ZnNd<sub>2</sub>O<sub>4</sub> in I4<sub>1</sub>/amd, T/K = 300 by ML-DFT-r2SCAN → % of heat-carrying phonon scattering from 4ph processes 12.6
Na3LiAl4Te8 in P-4, at 300 K by ML-r²SCAN+rVV10 → % of heat-carrying phonon scattering from 4ph processes 22.0
Mg<sub>4</sub>SbPO in I4mm, T/K = 300 by ML-DFT-r2SCAN → % of heat-carrying phonon scattering from 4ph processes 12.4
Lu<sub>2</sub>OCl<sub>4</sub> in Pnna, T/K = 300 by ML-DFT-r2SCAN → % of heat-carrying phonon scattering from 4ph processes 14.9
BaMg<sub>2</sub>CdS<sub>4</sub> in P3<sub>1</sub>21, T/K = 300 by ML-DFT-r2SCAN → % of heat-carrying phonon scattering from 4ph processes 8.5
CuSc<sub>2</sub>GeO<sub>6</sub> in P1, T/K = 300 by ML-r²SCAN+U → % of heat-carrying phonon scattering from 4ph processes 5.10
SrBi<sub>2</sub>TiO<sub>6</sub> in R3, T/K = 300 by ML-DFT-r2SCAN → % of heat-carrying phonon scattering from 4ph processes 18.7
BeZn<sub>2</sub>O<sub>3</sub> in C2, T/K = 300 by ML-DFT-r2SCAN → % of heat-carrying phonon scattering from 4ph processes 5.38
Cr(SeO<sub>4</sub>)F in C2/c, T/K = 300 by ML-r²SCAN+U → % of heat-carrying phonon scattering from 4ph processes 15.8
LaNd<sub>3</sub>Se<sub>6</sub> in P2<sub>1</sub>/m, T/K = 300 by ML-r²SCAN+rVV10 → % of heat-carrying phonon scattering from 4ph processes 5.21
Sr<sub>2</sub>SnO<sub>2</sub>Se<sub>2</sub> in I4/mmm, T/K = 300 by ML-DFT-r2SCAN → % of heat-carrying phonon scattering from 4ph processes 9.0
Ba<sub>10</sub>Co<sub>3</sub>Cu<sub>2</sub>O<sub>15</sub> in C2/c, T/K = 300 by ML-r²SCAN+U → % of heat-carrying phonon scattering from 4ph processes 7.4
Sm2Zn(SO4)2(TeO3)2 in P-1, at 300 K by ML-DFT-r2SCAN → % of heat-carrying phonon scattering from 4ph processes 29.5
BeMgS<sub>2</sub> in P-4m2, T/K = 300 by ML-r²SCAN+rVV10 → % of heat-carrying phonon scattering from 4ph processes 6.4
Ca<sub>4</sub>VF<sub>10</sub> in C2/m, T/K = 300 by ML-r²SCAN+U → % of heat-carrying phonon scattering from 4ph processes 11.2
HgBeS2 in P-4m2, at 300 K by ML-r²SCAN+rVV10 → % of heat-carrying phonon scattering from 4ph processes 22.7
GdAuO<sub>3</sub> in Pnma, T/K = 300 by ML-DFT-r2SCAN → % of heat-carrying phonon scattering from 4ph processes 6.4
YMg9Bi2As5P4 in P-1, at 300 K by ML-r²SCAN+rVV10 → % of heat-carrying phonon scattering from 4ph processes 10.9
KTlAs2S7 in C2, at 300 K by ML-r²SCAN+rVV10 → % of heat-carrying phonon scattering from 4ph processes 28.2
SnSb3Te2Au3S12 in R-3m, at 300 K by ML-DFT-r2SCAN → % of heat-carrying phonon scattering from 4ph processes 10.7
La<sub>3</sub>UO<sub>6</sub>F<sub>3</sub> in P6<sub>3</sub>/m, T/K = 300 by ML-DFT-r2SCAN → % of heat-carrying phonon scattering from 4ph processes 6.4
Hf<sub>3</sub>Fe<sub>2</sub>Bi<sub>4</sub>Sb<sub>2</sub>O<sub>20</sub> in R3m, T/K = 300 by ML-DFT-r2SCAN → % of heat-carrying phonon scattering from 4ph processes 17.7
Na<sub>2</sub>ZrAs<sub>2</sub> in P-3m1, T/K = 300 by ML-DFT-r2SCAN → % of heat-carrying phonon scattering from 4ph processes 10.2
Cs<sub>2</sub>NaMnF<sub>6</sub> in I4/mmm, T/K = 300 by ML-r²SCAN+U → % of heat-carrying phonon scattering from 4ph processes 13.7